Output of a DFT surrogate.

Calculations on Mn3Pd6Bi (C2/m, No. 12) with ML-r2SCAN meta-GGA yield a Drude plasma frequency of 3.1 eV.

With ML-r2SCAN meta-GGA, we obtain for BaCo4F12 (Im-3m, No. 229) a Drude plasma frequency of 1.4 eV.

Calculations on Ti3B (I4/mmm, No. 139) with ML-r2SCAN meta-GGA yield a Drude plasma frequency of 3.0 eV.

Calculations on La3Ni4Ge4 (C2/m, No. 12) with ML-r2SCAN meta-GGA yield a Drude plasma frequency of 3.0 eV.

With ML-r2SCAN meta-GGA, we obtain for Mn3Sn4RuPt2Rh (R-3m, No. 166) a Drude plasma frequency of 4.3 eV.

With ML-r2SCAN meta-GGA, we obtain for Sc6NbGa2Ag3Pd12 (P-43m, No. 215) a Drude plasma frequency of 3.7 eV.

Calculations on V2MoMn (Fm-3m, No. 225) with ML-r2SCAN meta-GGA yield a Drude plasma frequency of 5.1 eV.

With ML-r2SCAN meta-GGA, we obtain for Pd2Cu3Mg (C2/m) a Drude plasma frequency of 5.9 eV.

With ML-r2SCAN meta-GGA, we obtain for Y3Ga2Sn2 (Immm, No. 71) a Drude plasma frequency of 3.1 eV.

With ML-r2SCAN meta-GGA, we obtain for Hf4Ru3Cu (Pmmm, No. 47) a Drude plasma frequency of 4.1 eV.

With ML-r2SCAN meta-GGA, we obtain for Mg3Ag4Ga (R-3m) a Drude plasma frequency of 7.4 eV.

With ML-r2SCAN meta-GGA, we obtain for Nb4MoRh (P2/m, No. 10) a Drude plasma frequency of 4.7 eV.

With ML-r2SCAN meta-GGA, we obtain for Zn2In4Ga3Au9 (R3, No. 146) a Drude plasma frequency of 5.5 eV.

Calculations on Sc5TiAl6 (Immm, No. 71) with ML-r2SCAN meta-GGA yield a Drude plasma frequency of 2.7 eV.

Calculations on Ti5RhIr4 (P4/mmm) with ML-r2SCAN meta-GGA yield a Drude plasma frequency of 5.1 eV.

With ML-r2SCAN meta-GGA, we obtain for TaCu5 (P4/mmm) a Drude plasma frequency of 6.4 eV.

With ML-r2SCAN meta-GGA, we obtain for La3YMg6Zr (Amm2, No. 38) a Drude plasma frequency of 2.1 eV.

Calculations on Hf6Ni6AuS20 (P1, No. 1) with ML-r2SCAN meta-GGA yield a Drude plasma frequency of 0.6 eV.

With ML-r2SCAN meta-GGA, we obtain for V5Ru6As (Immm, No. 71) a Drude plasma frequency of 2.5 eV.

Calculations on InSi2 (I4/mcm, No. 140) with ML-r2SCAN meta-GGA yield a Drude plasma frequency of 6.6 eV.

Calculations on YbPd2Ge2 (I4/mmm, No. 139) with ML-r2SCAN meta-GGA yield a Drude plasma frequency of 4.7 eV.

With ML-r2SCAN meta-GGA, we obtain for Ca2PdSn3 (Fmmm, No. 69) a Drude plasma frequency of 3.2 eV.

With ML-r2SCAN meta-GGA, we obtain for Hf5AgZn4 (P4/mmm, No. 123) a Drude plasma frequency of 2.9 eV.

Calculations on L21 Ti2FeGa with ML-r2SCAN meta-GGA yield a Drude plasma frequency of 3.6 eV.